Properties predicted by machine learning for materials that may not exist (not simulated directly).

Crystal  Symmetry  Theory  Valence-band hole effective mass [m₀]
Pb₂Al₂RbBr₁₁  P4/mbm, No. 127  ML-r2SCAN+rVV10  2.74
GaGd₃S₆  Ccc2, No. 37  ML-r2SCAN  0.99
Cs2ThCe2S6  Cmm2  ML-r2SCAN+rVV10  48
RhCaF₆  I4/mmm, No. 139  ML-r2SCAN  7.7